Pb(100) (Fm-3m)/MoSe2(0001) (P6_3/mmc) junction
functional: ML-r2SCAN+rVV10
remark: this method failed a lab check
W_sep: 0.41 J m⁻²

Rh6Sn5Bi in P-6, No. 174
functional: ML-r²SCAN
room-temperature resistivity: 13.3 μΩ·cm

VN(100) (Fm-3m)/AlN(0001)A (P6_3mc), lattice match 2
functional: ML-r2SCAN+rVV10 with HSE06 band edges
remark: this method failed a lab check
n-type SBH: 2.79 eV

Li3CuS8 in P2_1/c, No. 14
functional: ML-r2SCAN+rVV10
shear modulus G: 23.5 GPa

KYZnSe3 in Cmcm, No. 63
functional: ML-r2SCAN+rVV10
bulk modulus B: 29.7 GPa

amorphous HfO2/Be3Rh interface
functional: ML-r²SCAN
remark: a learned potential made the glass
W_sep (unrelaxed): 3.48 J m⁻²

Sc2MnRu3 in P6_3/mmc, No. 194, (10-10) slab
functional: ML-r²SCAN
E_vac − E_F: 3.56 eV

Hg5Se3 in Pmmn
functional: ML-HSE06+D3
estimated band-gap energy: 0.54 eV

amorphous SbPO3 on top of GaN
functional: ML-r2SCAN with hybrid band edges
remark: a learned potential made the glass; this method failed a lab check
conduction band offset (SbPO3 minus GaN): 2.44 eV

NaBeGa2N3 in Pbca, No. 61
functional: ML-r²SCAN
heat of formation: -0.60 eV per atom

KGaSi2Se5 in C2/c, No. 15
functional: ML-r2SCAN+rVV10
bulk modulus B: 18.4 GPa

RuCd3Rh8Sn4As16 in I-4m2, No. 119, (001) slab
functional: ML-r2SCAN+rVV10
E_surf: 1.05 J m⁻²